Properties predicted by machine learning for known or invented materials (not first-principles results).

ML-DFT (r2SCAN) run on Al2Cr4SiN [P-3m1] finished: reflectance at the local minimum of the reflection spectrum = 44.2 %
ML-DFT (r2SCAN) run on RhZn4Ba [Pmma] finished: reflectance at the local minimum of the reflection spectrum = 44.0 %
ML-DFT (r2SCAN) run on Al5Y2Ca11N9 [R-3m] finished: reflectance at the local minimum of the reflection spectrum = 21.5 %
ML-DFT (r2SCAN) run on Sn4Ag4Tm3 [C2/m] finished: reflectance at the local minimum of the reflection spectrum = 47.9 %
ML-DFT (r2SCAN) run on Y2Co6B2MoIr7 [R3] finished: reflectance at the local minimum of the reflection spectrum = 55.5 %
ML-r²SCAN+rVV10 run on Ag6SnGe2Pt10Au4 [I4/mmm] finished: reflectance at the local minimum of the reflection spectrum = 51.5 %
ML-DFT (r2SCAN) run on Nb3WNi4 [Pmmm] finished: reflectance at the local minimum of the reflection spectrum = 51.4 %
ML-DFT (r2SCAN) run on Sn2AgTa4S [P-6m2] finished: reflectance at the local minimum of the reflection spectrum = 44.6 %
ML-DFT (r2SCAN) run on Sr15Cu2La2 [R-3m] finished: reflectance at the local minimum of the reflection spectrum = 47.6 %
ML-DFT (r2SCAN) run on Sn2Bi3PdCa3 [P-62m] finished: reflectance at the local minimum of the reflection spectrum = 46.9 %
ML-DFT (r2SCAN) run on YNiRuGa [F-43m] finished: reflectance at the local minimum of the reflection spectrum = 42.3 %
ML-DFT (r2SCAN) run on W11Ta5 [C222_1] finished: reflectance at the local minimum of the reflection spectrum = 50.2 %
ML-DFT (r2SCAN) run on Al4Ag3MgLa2 [P-4m2] finished: reflectance at the local minimum of the reflection spectrum = 48.5 %
ML-DFT (r2SCAN) run on GaNi3Y2 [P6_3/mmc] finished: reflectance at the local minimum of the reflection spectrum = 55.4 %
ML-DFT (r2SCAN) run on Hf3AlZn4Sr2 [P-4m2] finished: reflectance at the local minimum of the reflection spectrum = 48.2 %
ML-DFT (r2SCAN) run on GaPd2CaGe [Imm2] finished: reflectance at the local minimum of the reflection spectrum = 44.9 %
ML-DFT (r2SCAN) run on CdMg [Pm-3m] finished: reflectance at the local minimum of the reflection spectrum = 76.1 %
ML-DFT (r2SCAN) run on CoPtGe2 [I4/mmm] finished: reflectance at the local minimum of the reflection spectrum = 48.4 %
ML-DFT (r2SCAN) run on PtPdSiGa [Pmmn] finished: reflectance at the local minimum of the reflection spectrum = 45.2 %
ML-DFT (r2SCAN) run on RhMo3Ni4CuV4 [P4/mmm] finished: reflectance at the local minimum of the reflection spectrum = 59.7 %
ML-DFT (r2SCAN) run on Zn3BeBa4O9 [Pm-3n] finished: reflectance at the local minimum of the reflection spectrum = 2.0 %
ML-DFT (r2SCAN) run on Rh2BaCaAs2 [P6_3mc] finished: reflectance at the local minimum of the reflection spectrum = 40.2 %
ML-DFT (r2SCAN) run on NaAuAg2 [Cmcm] finished: reflectance at the local minimum of the reflection spectrum = 57.8 %
ML-r²SCAN+rVV10 run on Sn5Ni4Mg2Te10 [I4/mmm] finished: reflectance at the local minimum of the reflection spectrum = 49.3 %